{"compound": "Ti8VSb2", "space_group": "Immm", "system": "(103) surface", "method": "ML-DFT-r2SCAN", "surface energy σ [J/m^2]": 1.65}